Formula  Symmetry  Case  Method  Remark  Result
AgBrFRb  P-1  -  ML-r²SCAN+rVV10  -  effective mass of a hole (m*h) 2.36 mₑ
In0.875Ga0.125As/Hg0.6875Zn0.125Cd0.1875S interface grown on InP(001)  -  -  ML-HSE06+SOC  this method failed a lab check  conduction band offset ΔEc (positive if lower in the first layer) -0.31 eV
Mg2Cu on GaN(000-1)  -  -  ML-r²SCAN  -  interface energy per unit area 0.84 J m-2
Pd20Se7  R-3  (11-23) surface  ML-r²SCAN+rVV10  -  WF 5.05 eV
amorphous P0.9Y0.1O2.4 on InAlAs2  -  -  ML-r²SCAN with hybrid band edges  a learned potential made the glass; this method failed a lab check  conduction band offset (insulator relative to the semiconductor) 3.68 eV
InSnTe3  Pnma  (011) surface  ML-r²SCAN+rVV10  -  WF 4.91 eV
amorphous In52Te21Ga14Zn13 oxide  -  -  ML-r²SCAN+rVV10  a learned potential made the glass  material density 6.22 g/cm³
Ti6CuTe2  P-62m  -  ML-r²SCAN  -  K0 123 GPa
AgMg2InTe4  I-42m  Zn on In's site  ML-r²SCAN+rVV10 with HSE06 band edges  further charges may be stable  (0/+) donor level above the valence band 0.10 eV
As4Fe  C2221  oxygen atom occupying an arsenic lattice site (O(As))  ML-HSE06  further charges may be stable  (-/0) acceptor level above the valence band 1.04 eV
Li3Ta2VO6  Cmcm  interstitial H  an ML model of the study of a defect (r²SCAN, against HSE06's band edges)  further charges may be stable  defect formation enthalpy at mid-gap EF under the growth conditions most favourable to the defect 2.42 eV
Al9Co3Fe17Yb2  P63mc  -  ML-r²SCAN  -  bare plasma frequency ωpl 2.42 eV
GeS3Sr  P21/c  (100) slab, from the bulk band edges  ML-r²SCAN+rVV10  -  E_vac − E_VBM 6.07 eV
MoO6Rh2  P321  -  ML-r²SCAN  -  K0 234 GPa
PbS  Cmcm  strontium atom occupying a lead lattice site (Sr(Pb))  an ML model of the study of a defect (r²SCAN+rVV10, against HSE06's band edges)  further charges may be stable  defect formation enthalpy at mid-gap EF under the growth conditions most favourable to the defect 0.26 eV
Dy3FN2  P-3m1  -  ML-r²SCAN  -  G-modulus 85 GPa
Ba4IrGa3  Pmm2  -  ML-r²SCAN  -  bare plasma frequency ωpl 2.28 eV
NdZnAsO  P4/nmm  -  ML-r²SCAN  4f levels left out  predicted Eg 1.23 eV
In5Rb2Sc3Se13  I222  -  ML-r²SCAN+rVV10  -  isotopically pure average lattice thermal conductivity at 300 K (r2SCAN, BTE) 0.63 W/(m·K)
Ba2CrO4  I41/acd  (101) slab  ML-RPBE  -  RPBE-calculated adsorption energy E_ads for NH2 -0.03 eV
amorphous Ta76Ge12P12  -  -  ML-r²SCAN  a learned potential made the glass  formation energy per atom -0.21 eV/atom
C6H6BNO4  P21/c  (001) slab  ML-r²SCAN  -  γ_surf 0.16 J m-2
gold containing dissolved copper at 550 kelvin  -  -  ML-r²SCAN  -  intergranular segregation free energy -0.15 eV
glassy (Al2O3)0.322(ZrO2)0.63(Ta2O5)0.048  -  -  ML-r²SCAN  a learned potential made the glass  static relative permittivity εr 16.4